Surrogate-model predictions for materials that may not exist (not calculations).

Na₃Ga₇Mo [R3̄m]; ML-r2SCAN; predicted electronic band gap: 0.0 eV